chromium nitride (CrN2) in P6_3/mmc, hexagonal | ML-r2SCAN meta-GGA | isotopically pure average lattice thermal conductivity at 300 K (r2SCAN, BTE) 196 W/m·K
In2Te2Se in Imm2 | ML-r2SCAN+rVV10 | isotopically pure average lattice thermal conductivity at 300 K (r2SCAN, BTE) 2.5 W/m·K